ML-r2SCAN gives MgCsBrCl2 (#62) (temperature: 300) an isotope-pure κph at room temperature, averaged over directions (BTE, r2SCAN) of 0.70 W/(m·K).
ML-HSE06 gives Ti2ZrSr3O9 (#15) an electronic part of the relative permittivity (εel) of 4.68.
an ML model of a dielectric-dependent hybrid + spin-orbit coupling gives the junction between La0.5Bi0.5Al0.5Sc0.5O3 and KNb0.5Sb0.5O3, pseudomorphic on LaScO3(001) (remark: this method failed a lab check) an Ev(La0.5Bi0.5Al0.5Sc0.5O3) - Ev(KNb0.5Sb0.5O3) of 0.77 eV.
ML-r2SCANh gives AsH30C20S2NO4 (#2) an E_form of -0.20 eV per atom.
ML-r2SCAN+rVV10 predicts that monoclinic Ta2O5(100) covered by cubic ThGe(100) (remark: this method failed a lab check) has a separation work of 1.19 J/m^2.
ML-r2SCAN predicts that a-TiO2–Y2O3–Ta2O5–SiO2 (64.1 mol% TiO2, 21.8 mol% Y2O3, 6.4 mol% Ta2O5, 7.7 mol% SiO2) (remark: a learned potential made the glass) has a ΔEf of -3.15 eV per atom.
ML-HSE06 + spin-orbit coupling predicts that the junction between AlAsP (P fraction 0.75) and InGaP (In fraction 0.9375), pseudomorphic on GaAs(110) (remark: this method failed a lab check) has an Ev(AlAs0.25P0.75) - Ev(In0.9375Ga0.0625P) of -0.53 eV.
ML-r2SCAN gives Pb3Ti4Y5C2Se5 (#193) a plasma energy ħω_p of 1.94 eV.
ML-r2SCAN and r2SCAN+rVV10 predicts that GaSbSe3 (#160) has a static relative permittivity of 48.4.
ML-HSE06 on a learned potential's paths gives C diffusing interstitially in CuFeC2O6 (#5) (ion charge: 1, path: the easiest) a migration energy of 0.87 eV.
ML-r2SCAN with hybrid band edges gives an a-TmScO3/SiGe gate stack (remark: a learned potential made the glass; this method failed a lab check; 4f levels left out) a ΔEc (TmScO3 minus SiGe) of 2.20 eV.
ML-r2SCAN+U predicts that the (110) surface of FeMoO4 (Cmcm) (from the bulk band edges) has an E_vac − E_VBM of 6.99 eV.
ML-r2SCAN predicts that CaAc8ZrBe6O21 (P1) has a valence-band hole effective mass of 3.04 m_0.
ML-HSE06 gives a N vacancy in TaY3Ge7N12 (#182) (remark: further charges may be stable) a (+/0) donor level above the valence band of 1.06 eV.
ML-r2SCAN+rVV10 predicts that AlPO3 (001) (#2) has an E_vac − E_VBM of 6.29 eV.
ML-r2SCAN gives Sr7Nb (#65) a bulk modulus B of 13.9 GPa.
ML-r2SCAN on a learned potential's paths predicts that Zn diffusing interstitially in zinc oxide (#186) (ion charge: 2, path: the easiest) has a migration energy of 0.32 eV.
ML-r2SCAN predicts that I solute in Al at 450 K has a free energy of solute segregation to grain boundaries of -1.81 eV.
ML-r2SCAN with HSE06 band edges gives Cu on Y's site in Y2SiO5 (C2/c) (remark: further charges may be stable) a (0/-) acceptor level above the valence band of 2.33 eV.
ML-r2SCAN predicts that RhCu2Sr3O9 (#164) (remark: without LO-TO splitting) has a highest optical phonon frequency at Γ of 643 cm⁻¹.
ML-r2SCAN+rVV10 gives a-Al0.64Si0.26Hf0.1O0.93N0.5 (remark: a learned potential made the glass) an elastic modulus of 170 GPa.
ML-r2SCAN gives a neutral N vacancy in In2N (I-42d) (N-rich) a formation energy of 0.06 eV.
ML-r2SCAN predicts that PaKCaS3 (#11) has a G of 24.1 GPa.
an ML model of a dielectric-dependent hybrid + spin-orbit coupling gives the junction between BaHf0.75Ti0.25O3 and PbTi0.25Ge0.75O3, pseudomorphic on SrTiO3(001) (remark: this method failed a lab check) an Ec(PbTi0.25Ge0.75O3) - Ec(BaHf0.75Ti0.25O3) of -0.77 eV.